formula & symmetry & method & result \\
\hline
Cr$_4$Nb$_5$O$_{18}$ & P4$_2$nm & ML-HSE06 & predicted least direct gap 2.1 eV \\
Fe$_6$GeIr & Cmmm & ML-r2SCAN & least unscreened plasma energy over polarisations 4.6 eV \\
TlLaS$_3$ & P2$_1$/m & ML-r2SCAN+rVV10 & vibrational free energy (100 K) 22 meV/atom \\
LaK$_5$In$_3$ & P6$_3$/mcm & ML-r2SCAN & states at the Fermi level 0.7 per eV per atom \\
Mg$_2$PdCuGa$_4$ & Amm2 & ML-r2SCAN & interband ε2 (1 eV) 38 \\
InGeI & Cmcm & ML-r2SCAN + spin-orbit coupling & valence spin splitting coefficient α 0.000 eV Å \\
Al$_2$CuSb$_2$ & P2$_1$ & ML-r2SCAN+rVV10 & cohesive energy 3.5 eV/atom \\
SnMnAlTe3 & Cm & ML-r2SCAN+rVV10 and PBEsol+U & largest longitudinal g 60 mV m/N \\
Y$_3$Cd$_3$RhIrCu & P-6 & ML-r2SCAN & interband ε2 (2 eV) 16 \\
Na$_2$ZnPt$_2$O$_6$ & C2/m & ML-r2SCAN & Debye temperature of the mean phonon frequency 659 K \\
Sr$_3$CaH$_4$Br$_4$ & P4mm & ML-r2SCAN+rVV10 shifted to the HSE06 gap & refractive index at 589 nm 1.9 \\
Cr$_{11}$Ru$_5$ & Pm & ML-BEEF-vdW & states at Fermi level 1.0 per eV per atom \\
Na$_4$SrSbP & R3m & ML-r2SCAN+rVV10 shifted to the HSE06 gap & onset of direct absorption at 1 per μm 1.5 eV \\
La$_2$InSn$_2$ & P4/mbm & ML-r2SCAN & vibrational free energy (600 K) -246 meV/atom \\
Ca$_2$RhPdP$_2$ & Pmc2$_1$ & ML-r2SCAN & reflectance (dip in reflectance) 40 % \\
Ni5Ga2Si & I4/mmm & ML-r2SCAN & interband ε2 (0.5 eV) 54 \\